# ML estimates for materials that may not exist (not first-principles results)

Crystal  Symmetry  Functional  Remark  Result
TaPdP2  Pnma  ML-r2SCAN  -  imaginary dielectric function ε$_2$ (interband only) at 5 eV 12.4
Sc2MnNi3Si4  P-4m2  ML-r2SCAN  -  minimum plasma energy ħω_p 1.79 eV
copper strontium vanadium oxide (Cu$_{14}$SrVO$_{16}$)  P4/mmm  ML-r2SCAN+U shifted to the HSE06 gap  -  refractive index for 589 nm light polarised normal to the c axis 2.91
hexagonal AlN (10$\bar{1}$0) with a δ-NbN (100) overlayer  -  ML-r2SCAN+rVV10 with HSE06 band edges  this method failed a lab check  Φ$_{Bp}$ 2.98 eV
potassium fluoride (KF)  Fm$\bar{3}$m  ML-r2SCAN and r2SCAN+rVV10  -  ionic dielectric constant 3.35
Co2Rh5Ir2  C2/m  ML-r2SCAN  -  DOS at the Fermi level 1.03 per eV per atom
La4Cu2Sn2S5O5  P1  ML-r2SCAN  -  maximum phonon frequency 567 cm^-1
intermetallic Ca$_2$MgSn$_8$  P4/mmm  ML-r2SCAN  -  B/G ratio 3.58
MnRuIr3  Cmcm  ML-r2SCAN  -  speed of longitudinal sound waves 5.35 km s⁻¹
NiP3  R-3m  ML-r2SCAN+rVV10  -  Debye temperature from the first moment of the phonon density of states 552 K
B4 Fe3 Lu1 O12  R32  ML-r2SCAN+U and HSE06  -  highest longitudinal piezoelectric charge constant d 6.6 pC/N
barium neodymium manganese oxide (BaNdMnO$_4$)  I4mm  ML-r2SCAN  -  Poisson's ratio 0.296